Predictions of a model fitted to DFT for known or invented materials.

At the ML-r2SCAN+rVV10 level, a NbAs(101)/Bi2Sn2O7(110) junction (remark: this method failed a lab check) shows a work of interfacial separation of 1.66 J/m2.
At the ML-vdW-DF-cx level, Ti2In3Sn3W2 (space group Pm, monoclinic) shows an E_f of -0.06 eV atom⁻¹.